# Output of a DFT surrogate (not calculations)

formula, symmetry, functional, 633 nm reflectance [%]
PdV, R-3m, ML-r²SCAN+rVV10, 61.2
Mg₅Sc₅Al₆Zn₄, P4/mmm, ML-r²SCAN, 61.1
La2ScRh4Zr3, P-4m2, ML-r²SCAN, 50.6
LaIrIn₅, P4/mmm, ML-r²SCAN, 57.6